Estimated by a model fitted to DFT

crystal; functional; remark; interface separation energy [J m-2]
Ti3Ge(110) [I-4] deposited on ScTaO4(110) [P2/c]; surrogate r²SCAN+rVV10; this method failed a lab check: work of separation; 1.77
Cmcm ZrSi2(001) on Immm Li2PdO2(001); surrogate r²SCAN+rVV10; this method failed a lab check: work of separation; 0.97
TbTe(100) [Fm-3m] deposited on Na2PtO2(011) [Immm]; surrogate r²SCAN+rVV10; this method failed a lab check: work of separation; 0.53
Zr(0001) [P63/mmc] deposited on LaMg2(100) [Fd-3m]; surrogate r²SCAN+rVV10; -; 2.31
Ba4Ta2O9(0001) [P63/m] deposited on 6H SiC(0001)B; surrogate r²SCAN+rVV10; -; 1.95
NbN(10-11) [P-6m2] deposited on GeSe(100) [Pnma]; surrogate r²SCAN+rVV10; this method failed a lab check: work of separation; 2.36
TiGa3(001) [I4/mmm] deposited on Mg2Ge(111) [Fm-3m]; surrogate r²SCAN+rVV10; this method failed a lab check: work of separation; 1.52
Ag(111) [Fm-3m] deposited on PbZrO3(011) [Pbam]; surrogate r²SCAN+rVV10; this method failed a lab check: work of separation; 0.66
Pm-3m YMg(110) on Pm-3m ZrIr3(111); surrogate r²SCAN+rVV10; -; 3.51
Ir3Ge7(110) [Im-3m] deposited on ZrH2(101) [I4/mmm]; surrogate r²SCAN+rVV10; -; 2.1
HfB2(11-20) [P6/mmm] deposited on IrO2(101) [P42/mnm]; surrogate r²SCAN+rVV10; -; 4.05
ScRh3(111) [Pm-3m] deposited on AgBr(100) [Fm-3m]; surrogate r²SCAN+rVV10; this method failed a lab check: work of separation; 1.6